Furthermore, BaSiS3 exhibits an ML-estimated thermal conductivity of 0.80 W/(m K).